Estimated by a model fitted to DFT

crystal  symmetry  system  theory  result
rhombohedral LaAlO3  R-3c  vacancy of La next to interstitial Cu  surrogate hybrid DFT (HSE06)  binding energy (positive if they attract) (between neutral defects) 9.53 eV
HfO2 (hafnium oxide)  Pca21, orthorhombic  Cr at an interstitial site complexed with antisite O on the Hf sublattice (Cr_i–O_Hf)  surrogate hybrid DFT (HSE06)  binding energy (positive if they attract) (O_Hf(0) + Cr_i(+3) → O_Hf–Cr_i(+3)) 1.75 eV
InGaZnO4 (indium gallium zinc oxide)  P2/m, monoclinic  Li at an interstitial site complexed with H at an interstitial site (Li_i–H_i), ordered alloy  ML-predicted hybrid DFT (HSE06)  binding energy (positive if they attract) (Fermi level at the conduction band's bottom) -0.17 eV
cubic In2O3  -  Sc on the In site complexed with Ga on the In site (Sc_In–Ga_In)  ML-hybrid DFT (HSE06)  binding energy (positive if they attract) (Fermi level at mid-gap) -0.01 eV